Estimated by a model fitted to DFT

When LaPt$_2$ (111) on a Ca$_4$Bi$_2$O (001) substrate is calculated with ML-r²SCAN+rVV10 (remark: this method failed a lab check: work of separation), the work per unit area to separate the interface into two free surfaces is 1.42 J/m^2.